Learned estimates of DFT results for possibly hypothetical materials

formula & symmetry & functional & remark & result \\
\hline
Fm-3m Co2FeAl(100) on P-3m1 Hf2N2S(01-11) & - & ML-r2SCAN+rVV10 with HSE06 band edges & this method failed a lab check & n-type barrier height 0.4 eV \\
tetragonal YFe10Ge2 & I4/mmm & ML-DFT (r2SCAN) & - & formation energy -0.1 eV/atom \\
monolayer PtSe2 on Pd(100) & - & ML-r2SCAN+rVV10 & - & unrelaxed separation energy per unit area 1.8 J/m2 \\
amorphous Fe85Co7B8 & - & ML-DFT (r2SCAN) & a learned potential made the glass; the modulus is about 15% above a fully relaxed glass's & Young's modulus 153 GPa \\
orthorhombic Ca2HfMoO6 & Cmc2_1 & ML-r2SCAN+U & without LO-TO splitting & highest-frequency Γ mode without LO–TO splitting 785 cm⁻¹ \\
orthorhombic Zr12Al3GeAs2(150) slab & Cmce & ML-RPBE & - & ΔE_H (RPBE) -1.2 eV \\
amorphous 53HfO2–28BaO–11ZnO–8ZrO2 (mol%) & - & ML-r2SCAN+rVV10 & a learned potential made the glass & volumetric mass density 7.3 g/cm3 \\
F in Cu at 850 K & - & ML-DFT (r2SCAN) & - & free energy of solute segregation to grain boundaries -0.9 eV \\